cubic yttrium scandium oxide Y<sub>3</sub>ScO<sub>6</sub> in No. 206, Sc-site Pd (PdSc) by an ML model of the study of a defect (r²SCAN, against HSE06's band edges) (remark: further charges may be stable) -> energy of formation of the defect with the Fermi energy at the gap centre, in the growth limit that favours it 1.3 eV
cubic aluminium arsenide in No. 216, S interstitial (S<sub>i</sub>), in the growth that favours it most by ML-r²SCAN with HSE06 band edges (remark: further charges may be stable) -> defect formation enthalpy with the Fermi energy at midgap 2.8 eV
tetragonal copper zinc aluminum selenide CuZn<sub>2</sub>AlSe<sub>4</sub> in No. 121, Li interstitial (Li<sub>i</sub>) by an ML model of the study of a defect (r²SCAN, against HSE06's band edges, with one trapped carrier's self-interaction removed) (remark: further charges may be stable) -> energy of formation of the defect with the Fermi energy at the gap centre, in the growth limit that favours it 1.0 eV
triclinic copper zinc indium sulfide CuZn<sub>3</sub>InS<sub>5</sub> in No. 1, Zn-on-In antisite (ZnIn), in the growth that favours it most by ML-r²SCAN with HSE06 band edges (remark: further charges may be stable) -> defect formation enthalpy with the Fermi energy at midgap -0.1 eV